The (100) surface of BaAl2Se4 (I422) was studied in ML-r2SCAN meta-GGA, where its ionisation energy equals 6.17 eV.
The (010) surface of Ge2CdSiSe4 (Pmn21) was studied in ML-r2SCAN meta-GGA, where its ionisation energy equals 5.04 eV.
Within ML-r2SCAN+rVV10, a (001)-oriented surface of Ca3 O7 Zr2 (I4/mmm) is found to have an ionisation energy of 5.08 eV.
The (110) surface of Al2CO (Pna21) was studied in ML-r2SCAN meta-GGA, where its ionisation energy equals 4.29 eV.
The (0001) surface of CuInO2 (R-3m) was studied in ML-r2SCAN+U, where its ionisation energy equals 5.14 eV.
Within ML-r2SCAN+rVV10, the (100) surface of POF (P21/c) is found to have an ionisation energy of 6.78 eV.
A (001)-oriented surface of Ba1 Te2 Tl1 (P21/c) was studied in ML-r2SCAN+rVV10, where its ionisation energy equals 4.18 eV.
Within ML-r2SCAN+rVV10, a (101)-oriented surface of O13 P4 Pb3 (P1) is found to have an ionisation energy of 6.78 eV.
A (110)-oriented surface of Mg1 O6 Te1 Ti1 (P42nm) was studied in ML-r2SCAN meta-GGA, where its ionisation energy equals 7.84 eV.
A (001)-oriented surface of N1 O3 Re1 Sc1 Zn1 (P-4m2) was studied in ML-r2SCAN meta-GGA, where its ionisation energy equals 4.02 eV.
A (001)-oriented surface of Ac1 S12 Sb6 Sc1 (P21/m) was studied in ML-r2SCAN+rVV10, where its ionisation energy equals 5.98 eV.
Within ML-r2SCAN meta-GGA, a (01-11)-oriented surface of Ca1 Mg2 Sb2 (P-3m1) is found to have an ionisation energy of 4.09 eV.
A (100)-oriented surface of O8 Pu3 Zr1 (P4/mmm) was studied in ML-r2SCAN meta-GGA, where its ionisation energy equals 5.05 eV.
Within ML-r2SCAN+rVV10, a (001)-oriented surface of K3 La1 S3 (P21/m) is found to have an ionisation energy of 3.34 eV.
Within ML-r2SCAN meta-GGA, a (111)-oriented surface of In3 O6 Pd1 (Ia-3) is found to have an ionisation energy of 5.65 eV.
A (013)-oriented surface of As2 Ga4 Ge1 Se1 (P21/m) was studied in ML-r2SCAN+rVV10, where its ionisation energy equals 5.08 eV.
Within ML-r2SCAN+rVV10, a (100)-oriented surface of Ga1 Nb1 S2 Se2 (C2) is found to have an ionisation energy of 6.01 eV.
Within ML-r2SCAN meta-GGA, the (10-2) surface of MgAl3TiN5 (P21) is found to have an ionisation energy of 4.92 eV.
Within ML-r2SCAN+U, the (010) surface of AgCoPdO4 (Imma) is found to have an ionisation energy of 5.43 eV.
A (103)-oriented surface of Ca2 Mg1 O3 (Fddd) was studied in ML-r2SCAN meta-GGA, where its ionisation energy equals 4.38 eV.
Within ML-r2SCAN meta-GGA, the (01-12) surface of Cd3NiTi4O12 (R-3) is found to have an ionisation energy of 6.30 eV.
Within ML-r2SCAN meta-GGA, a (10-2)-oriented surface of Ca1 Nb1 O4 (P21/c) is found to have an ionisation energy of 6.17 eV.
Within ML-r2SCAN meta-GGA, a (010)-oriented surface of Al1 Bi4 K6 Li3 (Ibam) is found to have an ionisation energy of 2.09 eV.
Within ML-r2SCAN meta-GGA, the (310) surface of Li4Cu2AlLa2BS10 (P2221) is found to have an ionisation energy of 5.05 eV.